Surrogate-model predictions:

ML-HSE06 + spin-orbit coupling run on Si0.8125Ge0.1875/Ge0.90625Y0.09375 on Ge(001) (remark: this method failed a lab check) finished: band offset VBM(first layer) − VBM(second layer) = -0.45 eV
ML-DFT-r2SCAN run on Fe₂TaGe in Fm3̄m, cubic finished: plasma frequency = 3.82 eV
an ML model of the study of adsorption in HSE06 (starting from r²SCAN's structures) run on (111)-oriented Ba₄BiSbO₈ surface in Cmmm, orthorhombic finished: hybrid-DFT (HSE06) adsorption energy for *H = -0.29 eV
ML-RPBE run on (100)-oriented Na₂Cd₃Si₆W₂O₂₂ surface in P2₁3, cubic finished: adsorption energy of CO calculated with the RPBE functional = -0.63 eV
ML-DFT-HSE06 run on Mg₄V₃O₇ in C2/m, monoclinic finished: estimated band gap = 3.20 eV
ML-DFT-r2SCAN run on CaAgGe₂O₆ in C2/c, monoclinic finished: estimated band gap = 0.69 eV
ML-PBEsol+U run on MnAlBO₅ in Pnma, orthorhombic (remark: without LO-TO splitting) finished: ω_max(Γ) = 1158 1/cm
an ML model of a dielectric-dependent hybrid + spin-orbit coupling run on Sr0.5Pb0.5Hf0.75Sn0.25O3/SrHfO3 on SrTiO3(001) (remark: this method failed a lab check) finished: band offset VBM(first layer) − VBM(second layer) = 1.20 eV